Estimated by a model fitted to DFT

1. monoclinic ZrO2 (space group P21/c), Hf on Zr's site next to interstitial Cl: ML-estimated HSE06 (remark: shallow levels aren't counted) transition level below conduction band (0/-1) 1.66 eV
2. HfSiO4 (space group I41/amd), Lu on Si's site next to Sb on Hf's site: estimated HSE06 (remark: shallow levels aren't counted) transition level below conduction band (-2/-3) 0.38 eV
3. wurtzite BeO, Mo dopant on a Be site adjacent to Cr in an interstitial position: ML-HSE06 (remark: shallow levels aren't counted) transition level below conduction band (-2/-3) 0.4 eV
4. B4 ZnO, Zn-on-O antisite adjacent to a native Zn interstitial: ML-estimated HSE06 (remark: shallow levels aren't counted) transition level below conduction band (+2/+1) 0.17 eV